Values estimated by a neural network for possibly hypothetical materials (not calculations)

- Os (0001)–BiOBr monolayer interface: ML-r2SCAN+rVV10 work of adhesion W_adh for rigid separation 0.50 J/m²
- Nb₂CS₂–WS₂ monolayer interface: ML-r2SCAN+rVV10 work of adhesion W_adh for rigid separation 0.33 J/m²
- monolayer PtS2 on HfN(100): ML-r2SCAN+rVV10 work of adhesion W_adh for rigid separation 2.63 J/m²
- monolayer MoTe2 on Pt(111): ML-r2SCAN+rVV10 work of adhesion W_adh for rigid separation 1.41 J/m²
- Sn (101)–antimonene monolayer interface: ML-r2SCAN+rVV10 work of adhesion W_adh for rigid separation 0.44 J/m²
- monolayer WSi2N4 on Ru(10-10): ML-r2SCAN+rVV10 work of adhesion W_adh for rigid separation 0.61 J/m²
- monolayer SnS on VTe2: ML-r2SCAN+rVV10 work of adhesion W_adh for rigid separation 0.35 J/m²
- NbSe₂–SnS monolayer interface: ML-r2SCAN+rVV10 work of adhesion W_adh for rigid separation 0.40 J/m²